Values estimated by a neural network for known or invented materials (not calculations)

Formula	Symmetry	Case	Method	Remark	Result
Cu2BeSnS4	I-42m	Cu vacancy	ML-r2SCAN with HSE06 band edges	further charges may be stable	(0/-) CTL above the VBM 0.1 eV
Pb3O(OH)2I2	C2/m	-	ML-r²SCAN	-	electron band mass 0.5 m₀
titanium(10-11)–1L MoSSe (Se side down) interface	-	-	ML-r2SCAN+rVV10	-	ideal work of separation (unrelaxed) 2.6 J m-2
MgNbTe<sub>6</sub>Cl<sub>5</sub>	R-3c, rhombohedral	-	ML-r2SCAN+rVV10	without LO-TO splitting	highest optical phonon frequency at Γ 328 cm⁻¹
hafnium disilicide (010) on top of zinc metagermanate (0001)	-	-	ML-r2SCAN+rVV10 with HSE06 band edges	this method failed a lab check	Schottky barrier height for electrons 0.1 eV
amorphous Ni80Si12Al8	-	-	ML-r²SCAN	a learned potential made the glass; the modulus is about 15% above a fully relaxed glass's	elastic modulus 127 GPa
Ac3GdAl	Fmmm	(111) surface	ML-PBEsol	-	surface energy γ 0.8 J m-2
InAlSi<sub>2</sub>S<sub>6</sub>	R3, rhombohedral	-	ML-r²SCAN	-	compression modulus 27 GPa
glassy 65MgO-18TiO<sub>2</sub>-17GeO<sub>2</sub> (mol%)	-	-	an ML model of a learned potential	-	mass per unit volume 3.5 g/cc
Na<sub>3</sub>VCl<sub>6</sub>	C2, monoclinic	-	ML-r2SCAN+U	-	compression modulus 20 GPa
Fm-3m Cu(111) on P-3m1 CaMg2As2(0001)	-	-	ML-r2SCAN+rVV10 with HSE06 band edges	this method failed a lab check	Schottky barrier height for electrons 0.8 eV
ZrNb3As2	I4mm	-	ML-r²SCAN	-	shear modulus G 70 GPa
K-doped Ir at 500 K	-	-	ML-r²SCAN	-	GB segregation free energy -2.1 eV
niobium nitride (100)–1L MoSi<sub>2</sub>N<sub>4</sub> interface	-	-	ML-r2SCAN+rVV10	-	ideal work of separation (unrelaxed) 0.7 J m-2
amorphous SiO<sub>2</sub>/HfO<sub>2</sub> gate stack with 75% Cs–25% In oxide dipole layer	-	-	ML-r²SCAN	a learned potential made the glass; this method failed a lab check; the HfO2 is largely crystalline	ΔVt -1.82 V
glassy 49.1Al<sub>2</sub>O<sub>3</sub>-31.1Nb<sub>2</sub>O<sub>5</sub>-8.5La<sub>2</sub>O<sub>3</sub>-11.3SiO<sub>2</sub> (mol%)	-	-	ML-r²SCAN	a learned potential made the glass	ε<sub>s</sub> 14
LiTiW<sub>6</sub>Si<sub>14</sub>N<sub>28</sub>	R3, rhombohedral	-	ML-r2SCAN+rVV10	-	plasma energy ħω_p 1.6 eV
SiGeS<sub>2</sub>	P2<sub>1</sub>/c, monoclinic	(Si_S + S_Si) defect complex, charge: 0	ML-r2SCAN+rVV10	-	close anti-site pair energy 3.1 eV
crystalline WZrN2 on amorphous ZrO2	-	-	ML-r²SCAN	a learned potential made the glass; this method failed a lab check	EWF 4.2 eV
SrLa2GaN	P4/mmm	(111) surface	an ML model of the study of adsorption in HSE06 (starting from r2SCAN's structures)	-	DFT-HSE06 adsorption energy of atomic sulfur -3.2 eV
In<sub>0.1875</sub>Ga<sub>0.8125</sub>As<sub>0.5625</sub>P<sub>0.4375</sub>/germanium heterostructure, coherently strained to (001)-oriented Si<sub>0.1875</sub>Ge<sub>0.8125</sub>	-	-	ML-HSE06 with spin–orbit coupling	this method failed a lab check	conduction band offset ΔE<sub>c</sub> (positive if lower in In<sub>0.1875</sub>Ga<sub>0.8125</sub>As<sub>0.5625</sub>P<sub>0.4375</sub>) 0.0 eV
tantalum nitride (10-11) [P-6m2] on top of chromium(III) chloride (0001)	-	-	ML-r2SCAN+rVV10 with HSE06 band edges	this method failed a lab check	Schottky barrier height for electrons 0.9 eV
kesterite AgCuZnSnSe<sub>4</sub>	-	P atom occupying a Se lattice site (PSe), at the allowed chemical potentials that minimize its formation energy	ML-r2SCAN+rVV10 with HSE06 band edges	further charges may be stable	defect formation enthalpy with the Fermi energy at midgap 1.2 eV
β-Al<sub>0.75</sub>In<sub>0.5</sub>Ga<sub>0.75</sub>O<sub>3</sub>/β-Al<sub>1.25</sub>In<sub>0.25</sub>Ga<sub>0.5</sub>O<sub>3</sub> heterostructure, coherently strained to (010)-oriented β-In<sub>0.5</sub>Ga<sub>1.5</sub>O<sub>3</sub>	-	-	an ML model of a dielectric-dependent hybrid with spin–orbit coupling	this method failed a lab check	valence band offset ΔE<sub>v</sub> (positive if lower in β-Al<sub>1.25</sub>In<sub>0.25</sub>Ga<sub>0.5</sub>O<sub>3</sub>) 0.1 eV